Estimates for ideal, clean interfaces

1. cubic YNi₂(111) with a trigonal titanium diselenide (0001) overlayer: ML-estimated r2SCAN+rVV10 work of separation per unit area 2.36 J/m^2
2. silver(111)–lead(II) oxide (001) (litharge type) interface: ML-estimated r2SCAN+rVV10 (remark: this method failed a lab check: a work of adhesion's change between two substrates) interface separation energy 0.63 J/m^2
3. tetragonal cobalt distannide (110) with a cubic CoGa(111) overlayer: ML-estimated r2SCAN+rVV10 work of separation per unit area 2.77 J/m^2
4. rhombohedral nickel subsulfide (101̄1) with a cubic tetrairon nitride (110) overlayer: ML-estimated r2SCAN+rVV10 work of separation per unit area 2.86 J/m^2
5. P63/mmc Ti3SiC2(0001) on C2/m NbAs2(001): ML-estimated r2SCAN+rVV10 work of separation per unit area 3.99 J/m^2
6. I4/mcm Cr5B3(101) on F-43m GaP(100): ML-estimated r2SCAN+rVV10 (remark: this method failed a lab check: work of separation) work of separation per unit area 3.72 J/m^2
7. I-43d Y2C3(100) on I-4 Cu2ZnSnSe4(100): ML-estimated r2SCAN+rVV10 (remark: this method failed a lab check: work of separation) work of separation per unit area 2.1 J/m^2
8. monoclinic Ni₃Sn₄(201̄) with a hexagonal Zr₅Ge₃(0001) overlayer: ML-estimated r2SCAN+rVV10 work of separation per unit area 2.9 J/m^2